A fitted model's guesses for known or invented materials.

When a-AsS (atomic ratio As:S = 52:48) is calculated with ML-r2SCAN+D3 (remark: a learned potential made the glass), the formation energy is 0.0 eV/atom.